Predictions of a model fitted to DFT for real and hypothetical materials (not first-principles results):

Q: What does ML-r2SCAN+rVV10 give for the (0001) surface of ordered Mg0.5Hg0.5S (space group R3m)?
A: The ionization potential (IP) is 6.14 eV.